formula	space group	case	method	result
Cs$_2$Sn(OH)$_6$ (011) surface	No. 14	from the bulk band edges	ML-HSE	ionization potential 6.27 eV
Sr$_2$Ag$_5$ScS$_6$ (strontium silver scandium sulfide)	No. 12	-	ML-r²SCAN	bulk modulus 60 GPa
GaSn$_3$Mo$_3$AuF$_{24}$	No. 82	evaluated at temperature T = 300 K	ML-r²SCAN	monoisotopic lattice thermal conductivity 0.60 W/m-K
RbAgZnSe$_2$ (rubidium silver zinc selenide)	No. 67	(100) face	ML-r²SCAN	ionization potential 4.70 eV